Machine-learning estimates, not calculations

Crystal & Space group & Case & Functional & Remark & Depth of the -5/-6 level below the CBM [eV] \\
\hline
HfZrO4 & Pc & In on the Hf sublattice and a single C atom replacing Hf side by side, an ordered alloy & ML-HSE06 & shallow levels aren't counted & 0.02 \\